Output of a DFT surrogate for real and hypothetical materials:

GdAgGe in P63mc by ML-r²SCAN => shear modulus 49 GPa
Si9F11N3O2S in P-1, #2 by ML-r2SCAN+rVV10 => hole mass 5 m_e
K6Rb2NiH6Se6(01-12) in P-3m1, #164, from the bulk band edges by ML-r2SCAN+rVV10 => ionization potential 3.6 eV
β-Al0.25Ga1.75O3/β-Ga2O3 on β-In0.25Ga1.75O3(010) by an ML model of a dielectric-dependent hybrid+SOC (remark: this method failed a lab check) => electron barrier from the first layer into the second -0.2 eV
YGa7Al24N32 in Cm, temperature: 300 by ML-r²SCAN => mean lattice thermal conductivity with one isotope of each element at 300 K by the Boltzmann equation in r2SCAN 77 W/(m K)
ordered ZnSn0.5Si0.5N2 in Pc, #7 by ML-r2SCANh => electronic permittivity 5.3
AgZn2AlTe4 in I-42m, #121, Al vacancy by ML-HSE06 (remark: further charges may be stable) => transition level above valence band (0/-1) 0.6 eV
ZnZrNb2O8 in P2, interstitial H by ML-r2SCAN with HSE06 band edges (remark: further charges may be stable) => transition level above valence band (0/-1) 4.4 eV
Ni4GeB in P21/m, #11 by ML-r²SCAN => energy of formation -0.2 eV per atom
V3Mo2Cr in Cmmm, #65 by ML-r²SCAN => shear modulus 66 GPa
InGaP (In content 93.75%)–AlGaSb (Al content 75%) heterointerface, coherently strained to (001)-oriented GaSb by ML-HSE06+SOC (remark: this method failed a lab check) => electron barrier from the first layer into the second 1.0 eV
amorphous SiO2/HfO2 interface modified by an oxide layer of 75 at.% Ge and 25 at.% Sr on a cation basis by ML-r²SCAN (remark: a learned potential made the glass; this method failed a lab check; the HfO2 is largely crystalline) => threshold shift -0.41 V
Zr in Al at 500 K by ML-r²SCAN => free energy of segregation to grain boundaries -0.5 eV
BaPb3S4 in R-3m by ML-optB86b-vdW => predicted band gap 0.9 eV
Ru2B3 on AlGaN2 (000-1) by ML-r2SCAN with HSE06 band edges (remark: this method failed a lab check) => electron barrier 1.6 eV
Sc3Si5 on ZnO (000-1) by ML-r2SCAN with HSE06 band edges (remark: this method failed a lab check) => electron barrier -0.2 eV